Estimated by a model fitted to DFT

With ML-HSE06, we obtain for the Hf_Ga-Fe_i pair in zinc-blende GaAs a Fermi-level-dependent binding energy at mid-gap of 0.07 eV.
Calculations on the Al_Zn-Ti_In complex in InGaZnO4 (P2/m) (an ordered alloy) with surrogate HSE06 yield a binding energy (Fermi level at the valence band's top) of -0.26 eV.
Calculations on the first-neighbour pair formed by a single Na atom replacing Hf and In substituting for Hf in monoclinic HfO2 (P21/c) with ML-estimated HSE06 yield a binding energy of the pair in charge state -2 of 0.29 eV.
With estimated HSE06, we obtain for the first-neighbour pair formed by Y occupying one Ga site and the Mn_Ga substitutional defect in wurtzite GaN a binding energy (positive if they attract) (Mn_Ga(-1) + Y_Ga(0) → Mn_Ga–Y_Ga(-1)) of 0.08 eV.
With estimated HSE06, we obtain for the Li_i defect and substitutional S on the O site side by side in litharge-type SnO a binding energy (positive if they attract) (Fermi level at mid-gap) of 0.12 eV.
With ML-estimated HSE06, we obtain for the Sr monovacancy in the first coordination shell of an interstitial Ni atom in tetragonal SrTiO3 a complex binding energy, v_Sr(0) + Ni_i(+2) → v_Sr–Ni_i(+2) of 1.17 eV.
With ML-estimated HSE06, we obtain for Ga substituting for Zr next to K at a Zr site in HfZrO4 (Pc) (an ordered alloy) a neutral complex dissociation energy of 1.6 eV.
Calculations on Ge on Zr's site next to P on O's site in m-ZrO2 with estimated HSE06 yield a binding energy for all-neutral constituents of 1.61 eV.
With estimated HSE06, we obtain for an extra F atom between lattice sites as a nearest neighbour of Ca at a site normally held by In in bixbyite In2O3 (Ia-3) a stabilization energy of the pair in Ca_In(0) + F_i(0) → Ca_In–F_i(0) of 0.84 eV.
Calculations on the Hf_Sn substitutional defect as a nearest neighbour of Ti on the Sn sublattice in tetragonal rutile SnO2 with estimated HSE06 yield a binding energy (Fermi level at the conduction band's bottom) of 0.14 eV.
With ML-HSE06, we obtain for K on Al's site next to interstitial N in alpha-Al2O3 a complex binding energy, K_Al(-2) + N_i(0) → K_Al–N_i(-2) of 0.45 eV.
Calculations on the Al_C-Cr_C complex in diamond with ML-HSE06 yield a binding energy (Fermi level at the conduction band's bottom) of -0.92 eV.
With estimated HSE06, we obtain for the La_B-Se_N pair in c-BN an energy gain upon La_B(0) + Se_N(+1) → La_B–Se_N(+1) of 0.1 eV.
With estimated HSE06, we obtain for P on In's site next to Sn on In's site in CuAu-I ordered InGaAs2 (P-4m2) (an ordered alloy) a Fermi-level-dependent binding energy at the valence band's top of -0.5 eV.
Calculations on a complex of Mo substituting for Ga and a H atom at an interstitial site in β-Ga2O3 with ML-HSE06 yield a binding energy (positive if they attract) (Mo_Ga(+3) + H_i(+1) → Mo_Ga–H_i(+4)) of -0.99 eV.
Calculations on the nearest-neighbour pair of an extra Cu atom between lattice sites and one K atom in an interstitial position in 2H-WSe2 (P63/mmc) with ML-HSE06 yield a binding energy (positive if they attract) (Fermi level at mid-gap) of -0.29 eV.
Calculations on a defect pair of an interstitial vanadium atom and a vacancy on the N sublattice in beta-Si3N4 (P6_3/m) with estimated DFT-HSE06 yield a binding energy of the complex (Fermi energy at the valence band edge, positive = bound) of -1.59 eV.
Calculations on the V_Mg defect directly beside substitutional Ni on the Mg site in rock-salt MgO with ML-predicted HSE06 yield a fixed-charge binding energy (q = +2) of 0.97 eV.
Calculations on N in place of one O atom paired with Nb at a La site in rhombohedral LaAlO3 with ML-estimated HSE06 yield a fixed-charge binding energy (q = +1) of 1.01 eV.
With ML-predicted HSE06, we obtain for a complex of Mg on the Hf site and Sn in place of one Si atom in hafnon, HfSiO4 a complex binding energy for total charge 0 of 0.45 eV.
With estimated HSE06, we obtain for Be at a Si site next to C replacing a Si atom in low quartz (SiO2) a fixed-charge binding energy (q = 0) of 1.17 eV.
With ML-HSE06, we obtain for a Be atom at an interstitial site beside Zn replacing a Ge atom in germanium a binding energy at E_F = mid-gap of 1.58 eV.
With ML-estimated HSE06, we obtain for the V_As-Ni_i pair in zinc-blende BAs a binding energy (positive if they attract) (between neutral defects) of 1.51 eV.
With estimated HSE06, we obtain for the nearest-neighbour configuration of the O_Cu substitutional defect and the Ga-on-Cu substitution in Cu2O (Pn-3m) a binding energy (positive if they attract) (Fermi level at the valence band's top) of -0.09 eV.